ML estimates for possibly hypothetical materials (not calculations).

| Crystal | Space group | Functional | Result |
|---|---|---|---|
| Pt2Ir2Co2InZr | P1 | ML-r2SCAN meta-GGA | D(EF) 0.419 per eV per atom |
| C2H4LiO5As | P21/c | ML-r2SCAN+rVV10 shifted to the HSE06 gap | ideal solar cell efficiency for a 0.5 μm thick absorber with direct absorption only 0.0 % |
| Bi2HgRb4 | R-3m | ML-r2SCAN shifted to the HSE06 gap+SOC | long-wavelength refractive index 2.61 |
| Ti5V4Ni2B10 | Fm-3 | ML-r2SCAN meta-GGA | transport spin polarization Pt -5 % |